Values estimated by a neural network for known or invented materials (not calculations).

Compound  Symmetry  Case  Theory  Result
MnBrO3  R-3c  -  ML-r2SCAN+U  F_vib(298 K) 31 meV per atom
Ba2CuIr4P3  P-4m2  -  ML-r2SCAN meta-GGA  elastic stiffness C66 70.0 GPa
HfPd2Au5  I4/mmm  -  ML-r2SCAN meta-GGA  hyperbolic bandwidth 0.000 eV
Ni2La2O5  P63/mmc  -  ML-r2SCAN meta-GGA  electron Fröhlich coupling constant 3.03
FeCrSbO6  P42nm  -  ML-r2SCAN+U  transverse elastic wave velocity v_t 4.27 km s⁻¹
Lu2MoBr2O5  P321  -  ML-r2SCAN meta-GGA  Young's modulus (Y) 66 GPa
SrMnCr2S6  Cm  temperature: 300 K  ML-r2SCAN meta-GGA  median heat-carrier MFP 15.6 nm
V2Ge2Bi2S9  C2/m  -  ML-r2SCAN shifted to the HSE06 gap + spin-orbit coupling  static electronic birefringence 0.34
Ru2Ni3Ti  Im-3m  -  ML-r2SCAN meta-GGA  largest site-resolved magnetic moment 0.60 μB
BeCdTe2WSe3  P-4m2  -  ML-r2SCAN+rVV10  c-axis hole mass m_h,c 3.4 m_0
GeSeS  P21/c  -  ML-GW (G₀W₀@r2SCAN)  predicted direct band gap 3.28 eV
La14Fe7Cu6SiGe21  Imm2  -  ML-r2SCAN meta-GGA  daylight transmittance of a 10 nm film 25.2 %